Surrogate-model predictions

rhombohedral Ti8C5(01-12) with a face-centered cubic lead(100) overlayer was studied in ML-predicted r2SCAN+rVV10, where its W_sep equals 1.77 J/m2.

P63/mmc AuSn(10-11) on Pm-3m Ca3SnO(100) was studied in ML-predicted r2SCAN+rVV10 (remark: this method failed a lab check: work of separation), where its W_sep equals 1.37 J/m2.